Y4Ga2CuGe8Pd [#38]
functional: ML-r2SCAN meta-GGA
sunlight absorbed by an opaque piece: 38.2 %

Sr2LiY2CuO7 [#62]
functional: ML-r2SCAN+U
density: 5.19 g/cm³